Surrogate-model predictions

Calculations on interstitial Fe adjacent to Sc substituting for Hf (Fe_{i}–Sc_{Hf}) in m-HfO2 with ML-predicted DFT-HSE06 yield a pair binding energy ((Sc_{Hf}–Fe_{i})^{-2} from Sc_{Hf}^{-1} + Fe_{i}^{-1}, positive = bound) of 0.06 eV.